Estimates for ideal, clean interfaces

Ru2Si(100)/copper tantalum sulfide (110) junction / ML-estimated r²SCAN+rVV10 (remark: this method failed a lab check: work of separation) / work of separation: 2.1 J/m²
Pnma Co2Si(001) on Pm-3m AuZn(100) / ML-estimated r²SCAN+rVV10 / work of separation: 2.9 J/m²
zinc monoarsenide (100)/trigonal lanthanum oxide (01-11) junction / ML-estimated r²SCAN+rVV10 / work of separation: 0.7 J/m²
zirconium monosilicide (210)/iridium(001) interface / ML-estimated r²SCAN+rVV10 (remark: this method has passed no lab check, and failed one on pairs that react) / work of separation: 5.1 J/m²
yttrium orthoaluminate (010)/tin(100) interface / ML-estimated r²SCAN+rVV10 (remark: this method failed a lab check: a work of adhesion's change between two substrates) / work of separation: 1.3 J/m²
Hf3AlN(021)/V3B2(100) junction / ML-estimated r²SCAN+rVV10 / work of separation: 5.1 J/m²
yttrium dodecaboride (111)/niobium gallium carbide (0001) junction / ML-estimated r²SCAN+rVV10 / work of separation: 8 J/m²
Fm-3m CdF2(110) on P-4m2 Ga2AsP(001) [zincblende (100)] / ML-estimated r²SCAN+rVV10 / work of separation: 1.4 J/m²
zinc(10-10)/SrCaGe(100) junction / ML-estimated r²SCAN+rVV10 (remark: this method failed a lab check: work of separation) / work of separation: 1.2 J/m²
RbNdO2(0001)/hexagonal cadmium selenide (10-10) junction / ML-estimated r²SCAN+rVV10 / work of separation: 0.3 J/m²
cobalt monosilicide (100)/tungsten diphosphide (010) junction / ML-estimated r²SCAN+rVV10 / work of separation: 2 J/m²
LuPd(110)/zirconium monogermanide (110) junction / ML-estimated r²SCAN+rVV10 / work of separation: 2.2 J/m²
manganese(II) fluoride (110)/neodymium oxide (0001) junction / ML-estimated r²SCAN+rVV10 / work of separation: 1.2 J/m²
sodium telluride (110)/SrGd2O4(001) junction / ML-estimated r²SCAN+rVV10 / work of separation: 0.7 J/m²
P6/mmm YB2(11-20) on Pm-3m LaMg(100) / ML-estimated r²SCAN+rVV10 / work of separation: 2.3 J/m²
silicon carbide (100) [F-43m]/cobalt chromite (100) junction / ML-estimated r²SCAN+rVV10 / work of separation: 6.7 J/m²